Surrogate-model predictions for real and hypothetical materials.

ML-r²SCAN run on La2S3 (P21/m), (100) surface finished: surface formation energy = 0.55 J/m^2
ML-r2SCAN+rVV10 run on Ti2SiO6 (I41/amd), (100) surface finished: surface formation energy = 1.02 J/m^2
ML-r2SCAN+rVV10 run on Sr6Nb2S11 (I-4m2), (114) surface finished: surface formation energy = 0.63 J/m^2
ML-r²SCAN run on La6Ag5Pd15Pt2 (Pm-3m), (100) slab finished: surface formation energy = 1.25 J/m^2
ML-r2SCAN+rVV10 run on NaLiCdSiSe4 (Pc), (101) slab finished: surface formation energy = 0.39 J/m^2
ML-r²SCAN run on CdZnO2 (Pc), (010) slab finished: surface formation energy = 0.99 J/m^2
ML-r²SCAN run on Sm2O2(TiO3) (Cmcm), (100) surface finished: surface formation energy = 0.88 J/m^2
ML-r²SCAN run on Tm2MgGe2 (P4/mbm), (201) slab finished: surface formation energy = 1.29 J/m^2